# Properties predicted by machine learning for possibly hypothetical materials (not calculations)

MnCuCr₂O₆ [R3] by ML-r²SCAN+U -> m_h* 5.7 mₑ
RbV₂CuAgN₂O₁₂ [P2₁/c] by ML-DFT-r2SCAN -> m_h* 17.3 mₑ